# Values estimated by a neural network

[ML-HSE06 with spin–orbit coupling] Cd₀.₃₁₂₅Mg₀.₆₈₇₅S₀.₅₆₂₅Te₀.₄₃₇₅/Zn₀.₅Cd₀.₅Se₀.₅₆₂₅Te₀.₄₃₇₅ interface (substrate: GaAs(001)) (remark: this method failed a lab check): VBO (first layer relative to the second layer) = -0.40 eV
[ML-r2SCAN+rVV10] a-Ti₁₇.₅La₁₀.₁In₆Ba₃.₇O₆₂.₈ (remark: a learned potential made the glass): Young's modulus of elasticity = 90 GPa
[ML-r2SCAN+rVV10] Zr₁₇Bi₁₄B₇C₂(112) slab (P-4m2): work function φ = 4.03 eV
[ML-r²SCAN] Ir (P63/mmc), dilute S solute: dissolution energy from the elemental solute = 2.63 eV